# Estimates from a network trained on simulations for real and hypothetical materials (not first-principles results)

Li3VS4 (I-42m)
functional: ML-r²SCAN
heat of formation: -1.3 eV/atom

La3Ta4 (Immm)
functional: ML-r²SCAN
heat of formation: 0.2 eV/atom